Neural-network predictions (not calculations).

[ML-r2SCAN meta-GGA] YGe2 (P6222): average linear thermal expansivity at T = 300 K = 15.7 ppm/°C
[ML-r2SCAN+rVV10] Zn(0001)–MgTiO3(0001) (ilmenite type) interface (remark: this method failed a lab check): work of separation (WoS) = 0.68 J m⁻²
[ML-r2SCAN with HSE06 band edges] Au2Bi–c-BN(001) interface (remark: this method failed a lab check): n-type Schottky barrier = 3.22 eV
[ML-r2SCAN+rVV10 with HSE06 band edges] LaCuOSe(101)/GaP(110) interface: valence band offset (LaCuOSe relative to GaP) = 0.30 eV
[ML-r2SCAN meta-GGA] RbLiTlF5 (C2/c, monoclinic), (010) surface: ionization potential = 7.80 eV
[ML-HSE06 hybrid DFT] Ba3SrCa4Mg4Cl18F6 (P-1): ε_∞ = 2.73
[ML-r2SCAN meta-GGA] Ti4IrS8 (C2/m, monoclinic), (201) surface: workfunction = 5.11 eV
[ML-r2SCAN+rVV10] CdAlBr4 (P-1, triclinic): enthalpy of formation = -1.11 eV/atom
[ML-r2SCAN+rVV10] RbKGeSe3 (P-1): m_h = 2.44 m0
[ML-r2SCAN meta-GGA] CoGe3 (I41/acd, tetragonal): Drude plasma frequency = 3.33 eV
[an ML model of a dielectric-dependent hybrid + spin-orbit coupling] SrGeO3/PbTi0.5Hf0.5O3 heterostructure on a (001) GdScO3 substrate (remark: this method failed a lab check): conduction band offset (PbHf0.5Ti0.5O3 relative to SrGeO3) = 1.87 eV
[ML-r2SCAN meta-GGA] Pd5Au (Pmmn, orthorhombic): shear modulus of elasticity = 44.9 GPa
[ML-r2SCAN+rVV10] SnSe glass (atomic ratio Sn:Se = 9:91) (remark: a learned potential made the glass): mass density = 4.38 g/cm³
[ML-r2SCAN meta-GGA] HfSbTeSe glass (atomic ratio Hf:Sb:Te:Se = 39:15:40:6) (remark: a learned potential made the glass): static dielectric constant = 21.1
[ML-RPBE] Mn3Sb (I4/mmm, tetragonal), (001) surface: nitrogen adsorption energy calculated with the RPBE functional = -0.80 eV
[ML-r2SCAN+rVV10 with HSE06 band edges] praseodymium arsenide (P63mc, hexagonal), Ca at the Pr position (remark: further charges may be stable; 4f levels left out): acceptor level (-/0) above E_v = 0.03 eV